# Approximate values from a learned model for known or invented materials

[ML-DFT (r2SCAN)] cubic Bi₃Ge₃O₁₁ (space group Pn3̄, no. 201), single Bi ↔ Ge site swap, charge: 0: formation energy of a close antisite pair = 2.32 eV
[ML-DFT (r2SCAN)] monoclinic KLaMo₂O₈ (space group C2/m, no. 12), single Mo ↔ K site swap, charge: 0: formation energy of a close antisite pair = 5.47 eV
[ML-DFT (r2SCAN)] VMnB2 (space group Pnma), V and B on each other's sites, charge: 0: formation energy of a close antisite pair = 4.36 eV
[ML-DFT (r2SCAN)] monoclinic Pr₂MgPdO₆ (space group P2₁/c, no. 14), single Pr ↔ Mg site swap, charge: 0: formation energy of a close antisite pair = 3.19 eV
[ML-DFT (r2SCAN)] SrSZn (space group P-6m2), S and Zn on each other's sites, charge: 0: formation energy of a close antisite pair = 3.50 eV
[ML-DFT (r2SCAN)] rhombohedral Ni₂ScSbO₆ (space group R3, no. 146), single Ni ↔ Sc site swap, charge: 0: formation energy of a close antisite pair = 0.75 eV
[ML-DFT (r2SCAN)] triclinic Ca₃In₄O₉ (space group P1̄, no. 2), single In ↔ Ca site swap, charge: 0: formation energy of a close antisite pair = 0.73 eV
[ML-DFT (r2SCAN)] orthorhombic Sc₂RhP₆ (space group Pbam, no. 55), single Rh ↔ Sc site swap, charge: 0: formation energy of a close antisite pair = 2.41 eV